These calculated values have been blurred a little, so none is exact

{"formula": "HfO2", "sg": "Pca21", "case": "N substituting for O and the H interstitial on neighbouring sites", "xc": "approximate HSE06", "binding energy (positive if they attract) (N_O(-1) + H_i(-1) → N_O–H_i(-2)) [eV]": -0.11}
{"formula": "alpha-GaN", "case": "S at a site normally held by N immediately neighbouring a single Ca atom replacing Ga", "xc": "approximate HSE06", "binding energy (positive if they attract) (Fermi level at mid-gap) [eV]": 0.7}
{"formula": "alpha-Al2O3", "case": "C_O-Zn_Al complex", "xc": "approximate HSE06", "pair binding energy at total charge +2 [eV]": 1.62}
{"formula": "HfZrO4", "sg": "Pc", "case": "Y substituting for Hf beside a La atom occupying a Zr site, an ordered alloy", "xc": "approximate HSE06", "defect-pair binding energy for La_Zr(0) + Y_Hf(0) → La_Zr–Y_Hf(0) [eV]": 0.82}
{"formula": "bulk 2H-MoS2", "case": "C_S-Cl_S complex", "xc": "approximate HSE06", "fixed-charge binding energy (q = -1) [eV]": 0.93}
{"formula": "β-Ga2O3", "sg": "C2/m", "case": "complex of fluorine substituting for oxygen and a titanium atom occupying a gallium site", "xc": "approximate HSE06", "binding energy for all-neutral constituents [eV]": 0.96}
{"formula": "bixbyite In2O3", "sg": "Ia-3", "case": "complex of Ti on the In site and an extra, interstitial O atom", "xc": "approximate HSE06", "reaction energy gain for Ti_In(+1) + O_i(-2) → Ti_In–O_i(-1) [eV]": 1.25}
{"formula": "diamond-cubic Ge", "sg": "Fd-3m", "case": "As_Ge-S_Ge pair", "xc": "approximate HSE06", "binding energy at E_F = the valence band's top [eV]": 0.21}